Surrogate-model predictions

Within ML-predicted HSE06, the (Ni(i) + H(i)) complex in diamond cubic silicon is found to have a binding energy of the complex for EF at midgap (positive = bound) of 0.26 eV.
Within ML-HSE06, Be on Hf's site next to Mn on Hf's site in monoclinic HfO2 (P21/c) is found to have a binding energy of the complex for Be(Hf)× + Mn(Hf)• ⇌ (Be(Hf)-Mn(Hf))• (positive = bound) of 1 eV.
The (N(i) + Be(Al)) complex in α-alumina (R-3c, #167) was studied in ML-estimated HSE06, where its binding energy of the complex for Be(Al)′ + N(i)• ⇌ (Be(Al)-N(i))× (positive = bound) equals 1.43 eV.
Within ML-predicted HSE06, Sc on Hf's site next to interstitial Cu in HfZrO4 (Pc) (an ordered alloy) is found to have a binding energy of the complex for neutral pair from neutral constituents (positive = bound) of 4.7 eV.
Within ML-predicted HSE06, the (Sb(Si) + C(Si)) complex in 4H-silicon carbide is found to have a binding energy of the complex for C(Si)× + Sb(Si)• + 2 e⁻ ⇌ (C(Si)-Sb(Si))′ (positive = bound) of 0.21 eV.
Within ML-estimated HSE06, the (Si(Sn) + In(Sn)) complex in rutile tin dioxide is found to have a binding energy of the complex for EF at the CBM (positive = bound) of 0.2 eV.
As on N's site next to Mg on Al's site in wurtzite AlN (P63mc) was studied in ML-predicted HSE06, where its binding energy of the complex for As(N)•• + Mg(Al)× ⇌ (As(N)-Mg(Al))•• (positive = bound) equals 2.02 eV.
Within surrogate HSE06, the (K(i) + F(O)) complex in alpha-quartz silica is found to have a binding energy of the complex for F(O)• + K(i)• ⇌ (F(O)-K(i))•• (positive = bound) of -0.86 eV.
The (Zr(Ga) + Hf(Ga)) complex in zinc blende gallium arsenide was studied in ML-estimated HSE06, where its binding energy of the complex for Hf(Ga)• + Zr(Ga)• ⇌ (Hf(Ga)-Zr(Ga))•• (positive = bound) equals -0.24 eV.
The (Si(C) + B(C)) complex in carbon (Fd-3m, #227) was studied in ML-estimated HSE06, where its binding energy of the complex for neutral pair from neutral constituents (positive = bound) equals 0.29 eV.
Within ML-HSE06, Fe on In's site next to O on P's site in zinc-blende InP (F-43m) is found to have a binding energy of the complex for EF at the VBM (positive = bound) of 0.28 eV.
Within ML-estimated HSE06, C on Si's site next to interstitial C in beta-Si3N4 (P63/m) is found to have a binding energy of the complex for EF at the VBM (positive = bound) of 2.79 eV.
The (Mn(Si) + F(O)) complex in disilicon dinitride oxide (Cmc2_1, #36) was studied in ML-estimated HSE06, where its binding energy of the complex for F(O)′ + Mn(Si)′′ ⇌ (F(O)-Mn(Si))′′′ (positive = bound) equals -0.39 eV.
The (O(N) + Cl(N)) complex in wurtzite gallium nitride (P6_3mc, #186) was studied in ML-HSE06, where its binding energy of the complex for Cl(N)•• + O(N)• ⇌ (Cl(N)-O(N))••• (positive = bound) equals -0.82 eV.
The (Cd(Zr) + Ca(Zr)) complex in m-zirconia was studied in surrogate HSE06, where its binding energy of the complex for neutral pair from neutral constituents (positive = bound) equals 0.9 eV.